Surrogate-model predictions for materials that may not exist

tetragonal Zr5Te4(110)/half-Heusler HoNiSb(110) contact, lattice match 2 | ML-r²SCAN+rVV10 with HSE06 band edges (remark: this method failed a lab check; 4f levels left out) | n-type barrier height 0.24 eV
TaN(11-20) (P-6m2)/orthorhombic FeSe2(001) contact | ML-r²SCAN+rVV10 with HSE06 band edges (remark: this method failed a lab check) | n-type barrier height 1.05 eV